Estimates, from a fitted model

For each compound: ML-estimated polycrystalline bulk modulus [gigapascals]; ML-estimated enthalpy of formation from the elements [eV/atom]; ML-estimated total thermal conductivity [W/m·K]; ML-estimated Young modulus [GPa]; ML-estimated average volume per atom [Å³]
PdScY: 82 -0.70 9.2 63 22.6
In$_{2}$NaO$_{6}$Os: 147 -1.65 3.18 151 11.91
GeNa$_{2}$S$_{3}$: 26.8 -1.02 1.61 31.2 23.6
Mg0.2Co0.8Ga2O4: 204 -2.12 6.0 210 10.43
CsRb6Pt3Br13: 11.7 -1.41 0.64 15.6 37.6
SrYO2Cl: 81 -3.44 3.51 106 18.49
Na11Co2Br3O15: 44.0 -1.26 1.41 53 13.82
F10NbP: 9.7 -2.93 1.28 20.6 14.81
Ag$_{3}$P: 81 0.03 26.3 71 17.45
TiFeMn: 167 -0.26 12.6 204 12.98
CdF$_{14}$K$_{4}$Zn$_{4}$: 69 -2.80 3.04 80 13.92
K$_{7}$Mn$_{3}$S$_{8}$Y: 29.2 -1.48 1.27 35.5 27.2
VZn: 127 -0.06 35.0 173 14.01
MoO: 228 -1.40 27.9 254 11.21
Te2Pd0.9Au0.1: 63 -0.29 15.4 72 24.2
Se$_{2}$Ta$_{3}$: 74 -0.62 9.4 116 19.35
Gd$_{6}$Ir$_{7}$Sn$_{16}$: 106 -0.65 11.2 119 22.0
NPRu$_{2}$Y: 176 -0.98 14.8 261 14.19
Zr$_{3}$Si$_{0.9}$Ge$_{0.1}$C$_{2}$: 170 -1.00 25.8 290 14.87
Al3Ga2F15: 34.9 -3.56 7.7 114 11.20
CuCl$_{0.25}$I$_{0.75}$: 39.1 -0.43 0.83 38.0 25.9
Ti5In4Ni2: 118 -0.35 4.73 154 17.38
B$_{2}$O$_{2}$Y: 139 -2.42 12.3 216 11.06
As$_{4}$ClH$_{4}$NO$_{6}$: 25.0 -0.98 1.42 35.0 13.14
Tb$_{12}$Fe$_{2.79}$Pb$_{2.21}$: 55 -0.32 0.94 70 27.0
CaRu2Si2: 120 -0.71 23.6 169 16.91
N$_{6}$NaSi$_{2}$Ti: 98 -0.95 5.8 156 11.95
Co$_{2}$O$_{2}$Sc: 156 -1.94 8.1 173 11.02
GaGe$_{2}$LiO$_{6}$ (C2/c): 113 -2.12 5.9 151 10.96
La3Tl2Cr2SbO13: 144 -2.51 1.65 153 13.25
BaIn$_{2}$O$_{8}$Si$_{2}$: 90 -2.74 2.48 113 13.73
AgIn$_{4}$SiTi$_{6}$: 112 -0.37 4.85 152 18.15